{"formula": "Ca8Fe7SbTe8O48", "sg": "C2", "xc": "ML-r2SCANh", "electronic dielectric constant": 3.94}
{"formula": "NiAl(110) on La2SiO5(−101) (X1 oxyorthosilicate structure)", "xc": "ML-r2SCAN+rVV10 with HSE06 band edges", "φBn [eV]": 2.58}
{"formula": "LaIr2", "sg": "P-3m1, #164", "case": "(0001) surface plane", "xc": "ML-r2SCAN+rVV10", "work function [eV]": 2.53}
{"formula": "BaNi2O3", "sg": "Immm", "case": "at 300 K", "xc": "ML-r2SCAN+U", "lattice thermal conductivity κl in the absence of isotopic disorder [W m-1 K-1]": 6.3}
{"formula": "CdSr8Ba23O32", "sg": "P4/mmm, #123", "case": "Ga(Cd) center", "xc": "ML-HSE06 hybrid DFT", "remark": "further charges may be stable", "(+/0) donor level above the valence band [eV]": 3.01}
{"formula": "BiCd2O6Sb", "sg": "Cmc21, #36", "xc": "ML-r2SCAN+rVV10", "estimated VBM–CBM gap [eV]": 2.34}
{"formula": "WCuBa2O6", "sg": "C2, #5", "xc": "ML-r2SCAN+rVV10", "estimated VBM–CBM gap [eV]": 1.15}
{"formula": "yttrium orthovanadate", "sg": "C2/m, #12", "xc": "ML-r2SCAN+U", "remark": "without LO-TO splitting", "ω_max(Γ) [cm-1]": 966}
{"formula": "P4/nmm WO3 (001)/F-43m GaAs (111)B, coincidence cell 2", "xc": "ML-r2SCAN+rVV10", "remark": "this method failed a lab check", "ideal work of separation (W_sep) [J/m^2]": 0.70}
{"formula": "PtAl6Ba10O18", "sg": "C2/m, #12", "xc": "ML-r2SCAN meta-GGA", "electronic dielectric constant": 3.72}
{"formula": "a-Si0.44As0.34Se0.22", "xc": "ML-r2SCAN with HSE06's shift", "remark": "a learned potential made the glass; this method failed a lab check", "estimated optical band gap (Tauc) [eV]": 1.47}
{"formula": "Be3Mg2Hf5O15", "sg": "P-1, #2", "xc": "ML-PBE0", "enthalpy of formation [eV per atom]": -3.28}